CdC5ONH5Cl2 (space group C2/c) | ML-HSE | reflectivity below the band gap: 0.07
GaI₃ (space group C2/m, no. 12) | ML-HSE | reflectivity below the band gap: 0.12
Br₇Cd₂Ge₂H₁₂N₇Zr (space group P4̄, no. 81) | ML-r²SCAN and r²SCAN+rVV10 | reflectivity below the band gap: 0.09
Ca₄O₃Se (space group R3m, no. 160) | ML-r²SCAN and r²SCAN+rVV10 | reflectivity below the band gap: 0.09
Be₂F₁₀Hf₂MgO₂ (space group P6₃/mmc, no. 194) | ML-HSE | reflectivity below the band gap: 0.037
CsO₁₂P₃Sn₂ (space group R3̄c, no. 167) | ML-HSE | reflectivity below the band gap: 0.060
HoScSrTe₄ (space group P2/m, no. 10) | ML-HSE | reflectivity below the band gap: 0.21
F₂OS (space group I4/mcm, no. 140) | ML-r²SCAN | reflectivity below the band gap: 0.040
AgInS₄Sr₂ (space group Cm, no. 8) | ML-HSE | reflectivity below the band gap: 0.15
C20H10CoN12 (space group P-1) | ML-r²SCAN | reflectivity below the band gap: 0.07
Ba7SrCaMg7O16 (space group P21/m) | ML-HSE | reflectivity below the band gap: 0.09
cubic RuSe₂ | ML-r²SCAN | reflectivity below the band gap: 0.37